| compound | space group | method | ε_2 at 2 eV excluding the intraband (Drude) term |
|---|---|---|---|
| tetragonal Ba1 Pt4 Sn2 | P42/mnm, no. 136 | ML-r2SCAN meta-GGA | 20 |